ML estimates.

According to ML-RPBE, the (0001) surface of Hf₃GeB₄ (P6̄m2) has a CH₃ adsorption energy (RPBE) of -0.28 eV.
According to ML-RPBE, the (101) surface of CrSb (Pnma) has a RPBE adsorption energy of O of -0.34 eV.
According to an ML model of the study of adsorption in HSE06 (starting from r²SCAN+rVV10's structures), the (110) surface of YTaFe₄ (F4̄3m) has a ΔE_S* (HSE06) of -3.43 eV.
According to ML-RPBE, the (010) surface of ordered Al₀.₅Ga₀.₅TaO₄ (Cmm2) has a RPBE adsorption energy of H of 0.47 eV.
At the ML-RPBE level, the (101̄0) surface of BaMgGa₄ (P6/mmm) shows a RPBE adsorption energy of O of -1.03 eV.
At the ML-RPBE level, the (110) surface of CaAu₂Sb (Fm3̄m) shows a CH₃ adsorption energy (RPBE) of 1.11 eV.
According to an ML model of the study of adsorption in HSE06+D4 (starting from r²SCAN's structures), the (0001) surface of Ni (P63/mmc) has an energy change on oxygen adsorption using the HSE06 hybrid functional with Grimme's D4 dispersion of 0.18 eV.
At the ML-r²SCAN level, the (0001) surface of NaTa₂N₃ (P3̄m1) shows a DFT-r2SCAN adsorption energy of atomic oxygen of -0.71 eV.
At the ML-RPBE level, the (102) surface of Pd5ZrAs3 (Amm2) shows a RPBE adsorption energy of H of -0.29 eV.
According to an ML model of the study of adsorption in HSE06 (starting from r²SCAN+rVV10's structures), the (101̄) surface of VCo₂S₄ (C2/m) has a ΔE_H* (HSE06) of 0.03 eV.
According to ML-RPBE, the (103) surface of NdCo₂Ge₂ (I4/mmm) has a RPBE adsorption energy of N of 0.22 eV.
According to an ML model of the study of adsorption in HSE06+D4 (starting from r²SCAN's structures), the (011) surface of Mg₆RhBi₂ (Immm) has an energy change on carbon adsorption using the HSE06 hybrid functional with Grimme's D4 dispersion of 3.43 eV.